Crystal & Space group & Method & Result \\
\hline
orthorhombic AgCu2F5 & Cmcm, #63 & ML-r2SCAN & hole effective mass 5.5 m_0 \\
orthorhombic Cs4PdTe2Cl2 & Cmmm, #65 & ML-r²SCAN+rVV10 & hole effective mass 1.26 m_0 \\
orthorhombic CsTl3Sn4S6 & Cmcm, #63 & ML-r²SCAN+rVV10 & hole effective mass 0.64 m_0 \\
monoclinic SrSbO2(AsO4) & P21/c, #14 & ML-r2SCAN & hole effective mass 8.8 m_0 \\
triclinic Fe2Si9P3Rh & P-1, #2 & an ML model of a calculation of effective masses (r²SCAN on HSE06's structure, without spin-orbit coupling) & direction-averaged hole mass 0.71 m_0 \\
rhombohedral RbNpF6 & R-3, #148 & ML-r2SCAN & hole effective mass 45 m_0 \\
ZnCr2(SeO3)4 & Pc & ML-r²SCAN+U & hole effective mass 7.8 m_0 \\
monoclinic CsBi(SO4)2 & C2/m, #12 & ML-r2SCAN & hole effective mass 5.7 m_0 \\